Estimates, from a fitted model

For each compound: ML-estimated band gap energy [eV]; ML-estimated formation enthalpy [eV per atom]; ML-estimated thermal conductivity κ [W/(m K)]
CuMgSe2 | 1.16 -0.78 6.5
Cu3Te2Au | 0.61 -0.12 0.87
Cs2In5.94Ga0.06Ge3Te14 | 1.22 -0.46 0.52
NbLaCa2O6 | 4.05 -3.4 1.91
GeAg2O3Cl2 | 2.83 -0.9 0.91
RbI0.98Cl0.02 | 5.95 -1.7 1.87
HfNBr0.8Cl0.2 | 2.90 -1.9 4.77
Si0.8Ge3.2P4Ru | 1.51 -0.34 6.2
VYbMgO5 | 3.28 -3.2 3.44
HfSr2Te2S2 | 1.11 -1.9 0.90
TaMg2Sb3 | 0.50 -0.32 5.2
Na2Ge2Mg3Se8 | 2.51 -1.0 1.13
Sb2Se2.91Br0.09 | 1.16 -0.26 0.81
NbSn3O5F | 2.56 -2.0 1.40
Tm2KBS7 | 2.75 -1.4 1.26
Zn0.752Bi0.188Fe0.01Cr0.05O | 2.39 -1.6 2.69